Crystal  Space group  Case  Method  Remark  Result
12H-Al5SiO2N5  P63mc  -  ML-r2SCAN+rVV10  -  κL (avg., isotopically pure, 300 K, r2SCAN-BTE) 92 W/m·K
ZnLu2S4  Pnma  -  ML-GW (G0W0@HSE06)  -  predicted electronic band gap 4.16 eV
Ba2GaGe3  Fmmm  neutral Ga vacancy, Ga-rich  ML-r²SCAN  -  defect formation enthalpy ΔHf 0.45 eV
Y2Cu3As4  P21/m  (001) surface  ML-r2SCAN+rVV10  -  work function Φ 4.91 eV
Au3PbGa2Zn3Al(112) slab  Cmcm  -  ML-RPBE  -  adsorption energy of atomic oxygen at the GGA-RPBE level -0.56 eV
a-Te76Ge12Se7Sb5  -  -  ML-r2SCAN+D3  a learned potential made the glass  ΔEf 0.06 eV atom⁻¹
Cu3KF7  C2/c  -  ML-r2SCAN and HSE06  -  high-frequency dielectric constant 2.34
FeTaSe3  P21/m  Fe and Ta on each other's sites, charge: 0  ML-r2SCAN+rVV10  -  antisite pair formation energy (nearby sites) 1.74 eV
amorphous SiO2/HfO2 stack with a layer of tin oxide  -  -  ML-r²SCAN  a learned potential made the glass; this method failed a lab check; the HfO2 is largely crystalline  gate threshold voltage shift -0.016 V
Au6Pt14Ru2Sr  Cm  -  ML-r²SCAN  -  plasma frequency 2.99 eV
hexagonal MoSe2 (0001) on an orthorhombic Ag2SO4 (001) substrate  -  -  ML-r2SCAN+rVV10 with HSE06 band edges  -  valence band offset ΔEv (positive if lower in the substrate) 1.13 eV
SrLu2O4  Pnma  (100) surface  ML-r²SCAN  -  surface formation energy 1.21 J m⁻²
orthorhombic RuP2 (001) grown on rhombohedral TlErS2 (0001)  -  -  ML-r2SCAN+rVV10  this method failed a lab check  interface separation energy 0.53 J m⁻²
Ni (110)/α-In2Se3 monolayer (tetrahedral In down)  -  -  ML-r2SCAN+rVV10  -  unrelaxed separation energy per unit area 2.93 J m⁻²
PtGe2 on top of AlN (10-10)  -  -  ML-r²SCAN  -  specific interfacial energy 1.94 J m⁻²
NbHIBr  Pmmm  -  ML-r2SCAN+rVV10  -  predicted electronic band gap 0.43 eV
amorphous Ta2O5/Bi2O3-doped TeO2 (11.2 mol% Ta2O5 and 6.5 mol% Bi2O3)  -  -  ML-r2SCAN+rVV10  a learned potential made the glass  energy of formation -1.54 eV atom⁻¹
SiSe2O6(210) slab  Pa-3  -  ML-r2SCAN+rVV10  -  ionization energy 7.39 eV
amorphous Lu27C25H48 at 2.087 g/cm³  -  -  ML-r²SCAN  a learned potential made the glass  static dielectric constant 13.2
CoMgY  Imma  -  ML-r²SCAN  -  shear modulus μ 30.9 GPa
a-Se78Ga14Ge8  -  -  ML-HSE06  a learned potential made the glass  predicted Eg excluding tail states 1.99 eV
Ge0.65625Si0.34375/Ge0.5Si0.5 heterostructure (substrate: Si(110))  -  -  ML-HSE06 + spin-orbit coupling  this method failed a lab check  valence band offset ΔEv (positive if lower in the second layer) 0.18 eV
Sr24TiGe7O40  Imm2  -  ML-HSE06  -  predicted electronic band gap 4.45 eV
La2HfNi2HO8  P1  -  ML-r2SCAN+U  -  heat of formation -2.65 eV atom⁻¹
amorphous Al61B13C10P16  -  -  ML-r²SCAN  a learned potential made the glass  energy of formation -0.06 eV atom⁻¹
Mg2Ga7  C2/m  (20-1) surface  ML-r²SCAN  -  work function Φ 4.06 eV
Ba2CdP2  Cmc21  (100) surface, from the bulk band edges  ML-HSE06  -  ionization energy 3.62 eV
Sc4AsSe3  I4/mmm  -  ML-r²SCAN  -  bulk resistivity at room temperature 32.1 μΩ-cm
a-Si0.74Al0.26O0.97N0.6  -  -  an ML model of a learned potential  -  mass per unit volume 2.71 g cm⁻³
Ga30Zn9LaCa6Sr2  I4/mmm  -  ML-r²SCAN  -  predicted electronic band gap 0.00 eV
Mg (0001) on GaPO4 (01−12) (berlinite type)  -  -  ML-r2SCAN+rVV10  this method failed a lab check  work of interfacial separation per unit area 1.27 J m⁻²
MnMo3La4O12(1-12) slab  P-1  -  ML-r²SCAN  -  surface formation energy 1.27 J m⁻²